Approximate values from a learned model for known or invented materials

Na(110) deposited on LaGaO₃(120)
functional: ML-r2SCAN+rVV10
remark: this method failed a lab check
reversible work per unit area to separate the interface into two free surfaces: 0.9 J/m²

SrCuO₂ in P2₁/m, no. 11
functional: ML-HSE06
estimated bandgap: 3.2 eV

Ga₄Al in Cmmm, no. 65
functional: ML-r2SCAN
heat of formation: 0.1 eV atom⁻¹

amorphous Ge72N24Hf4 oxide
functional: ML-r2SCAN+rVV10
remark: a learned potential made the glass
modulus of elasticity in tension: 49 GPa

Pb₂CdZnCl₈ in I-4, no. 82
functional: ML-r2SCAN+rVV10
B0: 35 GPa

Rb3NaTe2 in Ibam, (010) surface
functional: ML-r2SCAN
surface energy σ: 0.2 J/m²

Ag₃SbSe₄ in Pmn2₁, no. 31, (010) facet
functional: ML-r2SCAN+rVV10
surface energy σ: 0.3 J/m²

amorphous Sc54Y46 oxide
functional: an ML model of a learned potential
density (d): 4.4 g/cc